Values estimated by a neural network.

We ran ML-r2SCAN+rVV10 on bilayer CaSO₃ (remark: this method failed a lab check) and found that its work of separation is 0.30 J/m².
We ran ML-r2SCAN+rVV10 on bilayer TaTe₄Br (remark: this method failed a lab check) and found that its work of separation is 0.30 J/m².
When bilayer Zr₅P₂S₄ is calculated with ML-r2SCAN+rVV10 (remark: this method failed a lab check), the work of separation is 0.37 J/m².
When bilayer SiP2S6 is calculated with ML-r2SCAN+rVV10 (remark: this method failed a lab check), the work of separation is 0.26 J/m².
We ran ML-r2SCAN+rVV10 on bilayer LuBr₃ (remark: this method failed a lab check) and found that its work of separation is 0.18 J/m².
When bilayer InTeCl is calculated with ML-r2SCAN+rVV10 (remark: this method failed a lab check), the work of separation is 0.21 J/m².
When bilayer VFeNi₃ is calculated with ML-r2SCAN+rVV10 (remark: this method failed a lab check), the work of separation is 0.38 J/m².
We ran ML-r2SCAN+rVV10 on bilayer HfTeSe (remark: this method failed a lab check) and found that its work of separation is 0.29 J/m².